Machine-learning estimates, not calculations

cubic BAs [#216], fluorine–hydrogen complex (F_As–H_i) / surrogate HSE06 (remark: shallow levels aren't counted) / charge-state transition level (0/1-) referenced to the VBM 1.35 eV